Estimates, from a fitted model

For each compound: ML-estimated C_44 [GPa]; ML-estimated room-temperature thermal conductivity [W m⁻¹ K⁻¹]; ML-estimated enthalpy of formation from the elements [eV/atom]
Mg4Pt | 28.4, 45.0, -0.42
rubidium copper nickel chloride (Rb3CuNi2Cl9) | 8.3, 0.87, -1.51
Ti0.88Yb0.12 intermetallic | 45.8, 8.6, -0.03
TiCoNi intermetallic | 86, 12.8, -0.37
Cs2AgBiF6 (Fm-3m) | 13.3, 0.56, -2.38
cubic Ba3Al2(PtO4)3 (#230) | 52, 3.36, -2.21
Fe0.99Zn0.01CO3 | 39.9, 4.21, -1.56
Ti0.86Au0.14 intermetallic | 63, 12.3, -0.17
V0.94Fe0.06 | 37.9, 28.7, -0.04
cubic stannic chloride (SnCl4) (#205) | 4.13, 1.14, -1.07
InAsS4 | 19.4, 2.06, -0.35
Ta0.92As0.9Ge0.1 | 97, 5.1, -0.57
Rh1.79Pb1.21 intermetallic | 51, 10.6, -0.15
Ti0.66V0.34 | 35.8, 14.8, -0.01
VFeN | 136, 13.3, -0.72
tungsten titanium carbide (W0.4Ti0.6C) | 222, 31.8, -0.69
Zn3Sn intermetallic | 15.0, 72, 0.00
hexagonal F2 (#194) | 1.35, 2.47, -0.22
barium chlorate (Ba(ClO3)2) | 9.6, 1.56, -0.89
chromium gallium oxide (Cr1.58Ga0.42O3) | 108, 7.4, -2.36
Ti0.52Mg0.48 | 53, 28.8, 0.02
silver neodymium selenide (AgNdSe2) | 25.8, 0.92, -1.40
hexagonal thulium aluminum gallium germanide (TmAl6GaGe5) (#191) | 33.4, 20.5, -0.22
barium magnesium oxide (Ba0.87Mg0.13O) | 36.3, 1.24, -2.88